crystal; symmetry; case; functional; remark; result
Heusler Cu2ZrIn; -; -; ML-r2SCAN; -; plasma energy ħω_p 5.24 eV
Cr2TiCuN; P4/mmm, No. 123; -; ML-r2SCAN; -; E_f -0.49 eV/atom
LaGaxSc1−xO3 (x = 0.25)/KxNa1−xNbO3 (x = 0.5) interface on KNbO3(001); -; -; an ML model of a dielectric-dependent hybrid + SOC; this method failed a lab check; VBO (LaGa0.25Sc0.75O3 − K0.5Na0.5NbO3) -0.12 eV
CrCd12As23; P1; (01-1) surface; ML-r2SCAN+rVV10; -; VBM depth below vacuum 4.67 eV
amorphous La oxynitride with 85% N; -; -; ML-r2SCAN with HSE06's shift; "a learned potential made the glass; this method failed a lab check"; predicted Tauc bandgap Eg 2.47 eV
Cd(10-10)/1L ZrS3 contact; -; -; ML-r2SCAN+rVV10 with HSE06 band edges; this method failed a lab check; n-type Schottky barrier height 0.05 eV
ReRuAlGe2; I4mm, No. 107; -; ML-r2SCAN, quasi-harmonic to first order; -; direction-averaged linear expansion coefficient αL(300 K) computed with the r2SCAN functional 7.8 ppm/K
monolayer SnS2 on Re(0001); -; -; ML-r2SCAN+rVV10 with HSE06 band edges; this method failed a lab check; n-type Schottky barrier height 0.83 eV
amorphous Ge6Te58Se36 (at.%); -; -; ML-r2SCAN with HSE06's shift; "a learned potential made the glass; this method failed a lab check"; predicted Tauc bandgap Eg 0.69 eV
V5Se4; I4/m, No. 87; neutral vacancy on the selenium sublattice (v_{Se}), Se-rich; ML-r2SCAN; -; formation energy E_f 3.95 eV
AlN; P63mc, No. 186; nitrogen vacancy (V_{N}) diffusion, ion charge: -3, path: the easiest; ML-r2SCAN on a learned potential's paths; -; activation energy for migration 3.15 eV
ordered CaZn0.5Cd0.5Se2S3; P-1, No. 2; -; ML-HSE06; -; predicted bandgap 2.06 eV
Cu(110)/1L PtS2 contact; -; -; ML-r2SCAN+rVV10 with HSE06 band edges; this method failed a lab check; n-type Schottky barrier height 0.99 eV
Sr4Cu2Al3; C2/m, No. 12; -; ML-r2SCAN; -; predicted bandgap 0.00 eV
trigonal Ho2O2Se(01-11)/ferroelectric orthorhombic HfO2(100) heterointerface; -; -; ML-r2SCAN+rVV10 with HSE06 band edges; 4f levels left out; VBO (Ho2O2Se − HfO2) 2.75 eV
Zn; P63/mmc, No. 194; dilute Ca dopant; ML-r2SCAN; -; enthalpy of solution from the pure element -0.11 eV
LiPTeO6; Amm2; -; ML-r2SCAN; -; valence-band hole effective mass 2.48 m_e
Ba7Zn2CrSi7Rh7; Imma; neutral Ba vacancy, Ba-rich; ML-r2SCAN; -; formation energy E_f 1.98 eV
NaTaO3/LaAlO3 interface on KTaO3(001); -; -; an ML model of a dielectric-dependent hybrid + SOC; this method failed a lab check; VBO (NaTaO3 − LaAlO3) -0.17 eV
amorphous Ti41Si32La27 oxide; -; -; an ML model of a learned potential; -; mass density (ρ) 4.33 g/cm^3
Bi2MnO4; P21/c, No. 14; -; ML-r2SCAN; -; high-frequency dielectric constant 5.49
BaZn2CuP3O12; P-1; -; ML-r2SCAN+U; -; valence-band hole effective mass 8.0 m_e
LaScSi2 (112) surface; I41/amd, No. 141; -; ML-r2SCAN; -; electron work function 3.50 eV
CaGe2Br6; C2/m; Br vacancy; ML-HSE06; further charges may be stable; donor level (0/+1) above Ev 2.12 eV
W2CSe2 in bilayer form; -; -; ML-r2SCAN+rVV10; this method failed a lab check; work of adhesion (Wad) 0.371 J/m2
U3CoSi5Ir2Au10 (11-20) surface; R-3m, No. 166; -; an ML model of the study of adsorption in HSE06+D4 (starting from r2SCAN's structures); -; ΔE_H* (HSE06+D4) -0.60 eV
Zr3RhPd2; P4/mmm, No. 123; -; ML-r2SCAN; -; plasma energy ħω_p 5.28 eV
K2Pd3Se4; Fmmm, No. 69; -; ML-r2SCAN+rVV10; without LO-TO splitting; top zone-centre optical mode 254 cm^-1
amorphous Si61B39 oxynitride with 26% N; -; -; ML-r2SCAN+rVV10; a learned potential made the glass; mass density (ρ) 2.22 g/cm^3
Hf5Sn2Sb; I4/mcm; -; ML-r2SCAN; -; plasma energy ħω_p 2.72 eV
Li4Y3ScSi8O24; Pc, No. 7; -; ML-r2SCAN; -; conduction-band effective mass 0.93 m_e
Mg2MnNb2O8; C2/c; (010) surface; ML-r2SCAN; -; Ead of H using r²SCAN 0.33 eV